β-Al$_{1.5}$In$_{0.25}$Ga$_{0.25}$O$_3$/β-Al$_{0.5}$In$_{0.25}$Ga$_{1.25}$O$_3$, pseudomorphic on β-Ga$_2$O$_3$(001) | an ML model of a dielectric-dependent hybrid + spin-orbit coupling (remark: this method failed a lab check) | CBO (second layer − the first layer): -0.7 eV
BiBa$_3$CsN$_3$ [Pmc2$_1$] | ML-r2SCAN meta-GGA | orientation-averaged linear expansion coefficient α(300 K): 19 ppm/K
β-Al1.25In0.5Ga0.25O3/β-Al1.25In0.25Ga0.5O3 on β-Ga2O3(010) | an ML model of a dielectric-dependent hybrid + spin-orbit coupling (remark: this method failed a lab check) | CBO (second layer − the first layer): 0.4 eV
MgPSe$_3$(0001) deposited on MgPdF$_6$(21-3-2) | ML-r2SCAN+rVV10 with HSE06 band edges | VBO (film − the substrate): 3.2 eV
Ca2MnPb2O7 [P-421m] | ML-r2SCAN+U (remark: without LO-TO splitting) | maximum zone-center phonon frequency (no LO-TO splitting): 664 1/cm
Cd$_4$BaTe$_4$S [P2$_1$3] | ML-r2SCAN+rVV10 | K$_0$: 37 GPa
Pd$_4$H$_{17}$MnN$_3$O$_{10}$Se [P-1] | ML-r2SCAN+U+rVV10 | hole mass: 13 m0
Sn$_{0.03125}$Si$_{0.96875}$/Ga$_{0.0625}$Al$_{0.9375}$As, pseudomorphic on Ge(110) | ML-HSE06 + spin-orbit coupling (remark: this method failed a lab check) | CBO (second layer − the first layer): 0.4 eV
BiRbSCl$_2$ [P1], $\mathrm{Rb_{Bi}}$ | ML-DD-RSH-CAM (remark: further charges may be stable) | (0/−1) CTL above the VBM: 0.9 eV
a-B$_2$O$_3$–CaO–Al$_2$O$_3$–ZnO (28.1 mol% B$_2$O$_3$, 43.2 mol% CaO, 15.8 mol% Al$_2$O$_3$, 12.9 mol% ZnO) | ML-r2SCAN+rVV10 (remark: a learned potential made the glass) | Young's modulus E: 70 GPa
crystalline AuNb on an a-HfSiO$_4$ substrate, with 4.5 interfacial O atoms per nm² | ML-r2SCAN meta-GGA (remark: a learned potential made the glass; this method failed a lab check) | effective work function (EWF): 4.8 eV
GaFeBaLi$_2$As$_2$P [P1] | ML-r2SCAN meta-GGA | shear modulus G: 33 GPa
SrAg4Au [P-6m2] | ML-r2SCAN, from the Fermi surface | average plasma frequency ω$_p$: 6.0 eV
Pt3Sn(111) on Nb2O5(110) (B-type pentoxide structure) | ML-r2SCAN+rVV10 with HSE06 band edges | n-type Schottky barrier: 1.5 eV
MoScInO$_6$ [P312] | ML-HSE06 hybrid DFT | optical permittivity ε$_{opt}$: 5.0
Ba2VO3N [Cmcm], (110) surface, from the bulk band edges | ML-HSE06 hybrid DFT | ionisation energy: 4.3 eV
CaRh3Sb2 [Imma], (121) surface | ML-r2SCAN meta-GGA | electron work function: 4.2 eV
Ti$_2$ZrN [P4/nmm] | ML-r2SCAN meta-GGA | electron-phonon resistivity at 300 K: 41 μΩ-cm
Ta$_3$CAs [Cmcm] | ML-DFT-LDA | K$_0$: 253 GPa
KSb$_{0.5}$Nb$_{0.5}$O$_3$/PbTiO$_3$, pseudomorphic on NaTa$_{0.75}$Nb$_{0.25}$O$_3$(001) | an ML model of a dielectric-dependent hybrid + spin-orbit coupling (remark: this method failed a lab check) | VBO (first layer − the second layer): -1.7 eV
GaAs/Hg0.5625Zn0.3125Cd0.125S on GaAs(001) | ML-HSE06 + spin-orbit coupling (remark: this method failed a lab check) | VBO (first layer − the second layer): 0.9 eV
V$_4$SiO$_8$ [C2/m], $\mathrm{Si_{V}}$ | ML-HSE06 hybrid DFT (remark: further charges may be stable) | (+1/0) CTL above the VBM: 1.5 eV
antifluorite Ca$_2$Si, temperature: 300 | ML-r2SCAN meta-GGA | directionally averaged lattice thermal conductivity κ$_l$ at 300 K for a monoisotopic composition (Peierls–Boltzmann equation, r2SCAN): 9 W m⁻¹ K⁻¹
a-SiO$_2$/a-HfO$_2$ (oxide layer: 50% Gd + 50% Mg) | ML-r2SCAN meta-GGA (remark: a learned potential made the glass; this method failed a lab check; the HfO2 is largely crystalline) | V$_{th}$ shift: -0.41 V
CrBiSr$_2$O$_6$ [P-31m] | ML-HSE06 hybrid DFT | optical permittivity ε$_{opt}$: 4.9
B2OS2 [P21/c], (10-2) surface | ML-r2SCAN meta-GGA | ionisation energy: 6.7 eV
NaLiSnWN4 [P-3c1] | ML-r2SCAN+rVV10 | electron band mass: 0.9 m0
NbRh in contact with GaN(10-10) | ML-r2SCAN meta-GGA | interface energy: 1.1 J/m2
a-HfO$_2$–La$_2$O$_3$–TiO$_2$ (62.7 mol% HfO$_2$, 20.5 mol% La$_2$O$_3$, 16.9 mol% TiO$_2$) | ML-r2SCAN meta-GGA (remark: a learned potential made the glass) | ε(0): 22
alpha-NaTiO$_5$P | ML-r2SCAN meta-GGA | high-frequency dielectric constant ε$_∞$ (r2SCAN): 3.6
MgScGa$_2$O [P4/mmm], neutral $\mathrm{Va_{O}}$, oxygen chemical potential at its upper limit | ML-r2SCAN meta-GGA | formation energy E$_f$: 5.8 eV
AlIrMn$_2$ [Pmn2$_1$] | ML-r2SCAN, quasi-harmonic to first order | mean linear thermal expansion coefficient at 300 K from r2SCAN: 11 ppm/K